Estimates from a network trained on simulations for known or invented materials

orthorhombic silver indium sulfide, F incorporated on the S sublattice (FS); ML-HSE06 (remark: further charges may be stable); (+1/0) charge transition level above the VBM 1.58 eV
NaVO<sub>3</sub>·H<sub>2</sub>O (Pnma, orthorhombic), Cl incorporated on the O sublattice (Cl<sub>O</sub>); ML-DD-RSH-CAM (remark: further charges may be stable); (+1/0) charge transition level above the VBM 3.19 eV
BaMg<sub>3</sub>ZnTe<sub>5</sub> (P2<sub>1</sub>3, cubic), interstitial Zn (Zn<sub>i</sub>); ML-r2SCAN with HSE06 band edges (remark: further charges may be stable); (+1/0) charge transition level above the VBM 1.69 eV
strontium fluoride (Fm-3m, cubic), O incorporated on the F sublattice (OF); ML-HSE06 (remark: further charges may be stable); (+1/0) charge transition level above the VBM 1.91 eV
ordered Ga<sub>0.5</sub>Al<sub>0.5</sub>P (R3m, rhombohedral), Si incorporated on the Al sublattice (SiAl); ML-r2SCAN with HSE06 band edges (remark: further charges may be stable); (+1/0) charge transition level above the VBM 2.21 eV
CaSn2As2 (P42mc), Ge on As's site; ML-HSE06 (remark: further charges may be stable); (+1/0) charge transition level above the VBM 0.01 eV
ordered Ga<sub>0.75</sub>In<sub>0.25</sub>Sb (P-43m, cubic), Fe incorporated on the Ga sublattice (FeGa); ML-HSE06 (remark: further charges may be stable); (+1/0) charge transition level above the VBM 0.01 eV
ordered Ga<sub>0.5</sub>Al<sub>1.5</sub>O<sub>3</sub> (R-3, rhombohedral), N incorporated on the O sublattice (NO); ML-r2SCAN with HSE06 band edges (remark: further charges may be stable); (+1/0) charge transition level above the VBM 1.53 eV
Li2TiN2 (P42/nmc), N vacancy; ML-HSE06 (remark: further charges may be stable); (+1/0) charge transition level above the VBM 2.60 eV
OsTeS (P213), interstitial H; ML-r2SCAN with HSE06 band edges (remark: further charges may be stable); (+1/0) charge transition level above the VBM 1.12 eV
Li<sub>6</sub>Ho(BO<sub>3</sub>)<sub>3</sub> (P2<sub>1</sub>/c, monoclinic), Be incorporated on the B sublattice (BeB); ML-r2SCAN with HSE06 band edges (remark: further charges may be stable; 4f levels left out); (+1/0) charge transition level above the VBM 0.84 eV
GaAl<sub>2</sub>As<sub>3</sub> (Cc, monoclinic), interstitial As (As<sub>i</sub>); ML-HSE06 (remark: further charges may be stable); (+1/0) charge transition level above the VBM 0.75 eV